Approximate values from a learned model for materials that may not exist (not simulated directly)

| Crystal | Theory | Remark | Electron barrier [eV] |
|---|---|---|---|
| Sc0.8Mg0.2O1.4/single-layer MoTe2 interface | ML-r2SCAN with hybrid band edges | a learned potential made the glass; this method failed a lab check | 2.51 |
| Al0.9Be0.1O1.45/single-layer MoSe2 interface | ML-r2SCAN with hybrid band edges | a learned potential made the glass; this method failed a lab check | 1.85 |
| amorphous CaHfO3 on InAs | ML-r2SCAN with hybrid band edges | a learned potential made the glass; this method failed a lab check | 3.45 |
| Mg0.7Si0.3O0.95N0.24/GaN interface | ML-r2SCAN with hybrid band edges | a learned potential made the glass; this method failed a lab check | 1.74 |